Machine-learning estimates, not calculations

When a La–Si defect pair (La_B–Si_B) in h-BN is calculated with estimated HSE06 (remark: shallow levels aren't counted), the E(0/+1) - E_VBM is 3.32 eV.

We ran ML-estimated HSE06 on a Mg–P defect pair (Mg_In–P_O) in bixbyite In2O3 (remark: shallow levels aren't counted) and found that its E(0/+2) - E_VBM is 2.32 eV.

We ran ML-estimated HSE06 on a Ba–C defect pair (Ba_Ga–C_O) in beta-Ga2O3 in No. 12 (remark: shallow levels aren't counted) and found that its E(0/+1) - E_VBM is 3.02 eV.

When a Si–Zr defect pair (Si_O–Zr_Hf) in polar orthorhombic HfO2 in No. 29 is calculated with surrogate HSE06 (remark: shallow levels aren't counted), the E(-2/-1) - E_VBM is 3.38 eV.

We ran estimated HSE06 on a F–Na defect pair (F_O–Na_Si) in HfSiO4 in No. 141 (remark: shallow levels aren't counted) and found that its E(-2/-1) - E_VBM is 2.25 eV.

We ran surrogate HSE06 on Sr on La's site next to interstitial Li in rhombohedral LaAlO3 in R-3c (remark: shallow levels aren't counted) and found that its E(+1/+2) - E_VBM is 0 eV.

When a N–W defect pair (N_O–W_Ge) in rutile GeO2 in No. 136 is calculated with ML-estimated HSE06 (remark: shallow levels aren't counted), the E(+1/+2) - E_VBM is 0.52 eV.

When a C–Co defect pair (C_i–Co_i) in zincblende ZnS in No. 216 is calculated with ML-estimated HSE06 (remark: shallow levels aren't counted), the E(-1/0) - E_VBM is 2.2 eV.

We ran ML-HSE06 on an As–Cu defect pair (As_Si–Cu_i) in diamond cubic Si in No. 227 (remark: shallow levels aren't counted) and found that its E(0/+1) - E_VBM is 0.76 eV.

When a vacancy–H defect pair (V_Si–H_i) in alpha-quartz SiO2 is calculated with ML-estimated HSE06 (remark: shallow levels aren't counted), the E(0/+1) - E_VBM is 2.2 eV.

We ran ML-HSE06 on a Hf–S defect pair (Hf_Al–S_O) in α-Al2O3 (remark: shallow levels aren't counted) and found that its E(-2/-1) - E_VBM is 7.92 eV.

When Ge on La's site next to N on O's site in hexagonal La2O3 in P-3m1 is calculated with ML-estimated HSE06 (remark: shallow levels aren't counted), the E(0/+3) - E_VBM is 2.08 eV.

When a Cu–Sc defect pair (Cu_Ga–Sc_Ga) in wurtzite GaN in No. 186 is calculated with ML-HSE06 (remark: shallow levels aren't counted), the E(-1/0) - E_VBM is 0.71 eV.

We ran estimated HSE06 on a C–Mn defect pair (C_Si–Mn_Si) in beta-Si3N4 (remark: shallow levels aren't counted) and found that its E(-2/-1) - E_VBM is 3.24 eV.

When a F–Ta defect pair (F_O–Ta_Sr) in tetragonal SrTiO3 is calculated with ML-estimated HSE06 (remark: shallow levels aren't counted), the E(+3/+4) - E_VBM is 2.81 eV.

We ran estimated HSE06 on Mo on Zn's site next to interstitial Zn in wurtzite ZnO in P63mc (remark: shallow levels aren't counted) and found that its E(+2/+3) - E_VBM is 1.65 eV.

We ran ML-HSE06 on N on O's site next to interstitial K in monoclinic ZrO2 in P21/c (remark: shallow levels aren't counted) and found that its E(+5/+6) - E_VBM is 0.81 eV.

When a C–W defect pair (C_O–W_Zr) in HfZrO4 in No. 7 (modeled as an ordered alloy) is calculated with estimated HSE06 (remark: shallow levels aren't counted), the E(+6/+8) - E_VBM is 1.87 eV.

We ran estimated HSE06 on a Ti–vacancy defect pair (Ti_Ga–V_Ga) in zincblende GaSb (remark: shallow levels aren't counted) and found that its E(-2/-1) - E_VBM is 0.2 eV.

We ran surrogate HSE06 on an Ag–K defect pair (Ag_Sc–K_i) in cubic Sc2O3 in No. 206 (remark: shallow levels aren't counted) and found that its E(-1/0) - E_VBM is 1.64 eV.

We ran estimated HSE06 on a Nb–Re defect pair (Nb_Ti–Re_Ti) in anatase TiO2 (remark: shallow levels aren't counted) and found that its E(+1/+2) - E_VBM is 3.47 eV.

We ran estimated HSE06 on a Ti–Be defect pair (Ti_Mg–Be_i) in MgO in No. 225 (remark: shallow levels aren't counted) and found that its E(+2/+3) - E_VBM is 3.44 eV.

When a Mg–Se defect pair (Mg_C–Se_C) in C in No. 227 is calculated with ML-predicted HSE06 (remark: shallow levels aren't counted), the E(0/+1) - E_VBM is 1.6 eV.

We ran ML-predicted HSE06 on an Au–B defect pair (Au_C–B_Si) in 4H-SiC (remark: shallow levels aren't counted) and found that its E(-2/-1) - E_VBM is 2.29 eV.

When a Ge–O defect pair (Ge_Mo–O_i) in 2H-MoS2 is calculated with ML-HSE06 (remark: shallow levels aren't counted), the E(-2/-1) - E_VBM is 0.88 eV.

We ran ML-predicted HSE06 on a Re–Si defect pair (Re_Zn–Si_Zn) in InGaZnO4 in No. 10 (modeled as an ordered alloy) (remark: shallow levels aren't counted) and found that its E(+5/+6) - E_VBM is 0.7 eV.

When Hf on Si's site next to Y on Si's site in Si2N2O in Cmc21 is calculated with ML-estimated HSE06 (remark: shallow levels aren't counted), the E(-2/-1) - E_VBM is 6.35 eV.

When a C–Te defect pair (C_O–Te_O) in cubic Y2O3 is calculated with ML-predicted HSE06 (remark: shallow levels aren't counted), the E(+1/+2) - E_VBM is 3.03 eV.